Estimates, from a fitted model

# ML-estimated Young's modulus [gigapascals]; ML-estimated heat of formation [eV/atom]; ML-estimated volume per atom [Å³/atom]; ML-estimated thermal conductivity [W m⁻¹ K⁻¹]; ML-estimated hardness [GPa]
Ir0.94Li0.06, 490 -0.02 14.05 95 3.34
Ta0.26V0.74C, 480 -0.61 9.76 28.9 31.8
VBaMo, 49 0.16 25.1 4.73 2.35
NPt2B2, 160 -0.27 11.93 22.8 10.3
Eu3ZnB30, 300 -0.38 9.19 13.1 27.6
CoAl24Mg2, 110 -0.11 16.97 35.7 3.51
Ni3.04Al0.836P0.044Ta0.08, 220 -0.40 11.41 20.0 4.02
Nb0.08V0.92C (Fm-3m), 460 -0.56 9.45 32.5 32.1